| Formula | Symmetry | Case | Method | Remark | Result |
|---|---|---|---|---|---|
| vanadomalayaite (CaVSiO5) | - | (010) surface | ML-r²SCAN+U | - | ionisation energy 5.34 eV |
| Sr2HgSbAs | Cmc21, no. 36 | - | ML-r²SCAN+rVV10 | without LO-TO splitting | ω_max(Γ) 189 cm^-1 |
| In0.875Ga0.125P/In0.75Al0.25As0.4375P0.5625 interface grown on InP(001) | - | - | ML-HSE06 + SOC | this method failed a lab check | electron barrier from the first layer into the second layer 0.12 eV |
| amorphous Sn71W16In13 oxide | - | - | ML-r²SCAN+rVV10 | a learned potential made the glass | mass density ρm 6.64 g/cm3 |
| amorphous S-Sb (27 at.% Sb, balance S) | - | - | an ML model of a learned potential | - | ρ_mass 3.50 g/cm3 |
| CrMn in contact with SiO2 | - | - | ML-DFT (r2SCAN) | a learned potential made the glass | W_sep (unrelaxed) 1.58 J m-2 |
| Ge3Si | P-1, no. 2 | La_{Si}, optimal growth conditions for forming the defect | ML-r²SCAN with HSE06 band edges | further charges may be stable | energy of defect formation with the Fermi level at the gap centre 3.28 eV |
| AgCd2InSb4 | Pc, no. 7 | - | ML-DFT (r2SCAN) | - | average linear thermal expansion coefficient at room temperature 12.0 ppm/°C |